Estimated by a model fitted to DFT

rutile-type ruthenium dioxide (110)/cubic sodium sulfide (110) by ML-predicted r²SCAN+rVV10 (remark: this method failed a lab check: work of separation) → W_sep 1.47 J m⁻²
beryllium(0001)–rutile-type tin dioxide (100) interface by ML-predicted r²SCAN+rVV10 (remark: this method failed a lab check: a work of adhesion's change between two substrates) → W_sep 3.05 J m⁻²
cubic TiRu(110)/orthorhombic cobalt monoboride (001) by ML-predicted r²SCAN+rVV10 → W_sep 4.63 J m⁻²
cubic MgPd(110)/cubic germanium telluride (110) by ML-predicted r²SCAN+rVV10 (remark: this method failed a lab check: work of separation) → W_sep 1.26 J m⁻²
cubic BaNbO3(110)/double perovskite tricalcium tungstate (001) by ML-predicted r²SCAN+rVV10 (remark: this method failed a lab check: work of separation) → W_sep 1.73 J m⁻²
body-centered cubic lithium(100)/tetragonal Ta2Ni(101) by ML-predicted r²SCAN+rVV10 → W_sep 2.63 J m⁻²
hexagonal Ta2GaC(0001)/cubic tantalum nitride (100) by ML-predicted r²SCAN+rVV10 → W_sep 3.96 J m⁻²
α-Co2Si(101)/cubic MgPd(110) by ML-predicted r²SCAN+rVV10 → W_sep 2.99 J m⁻²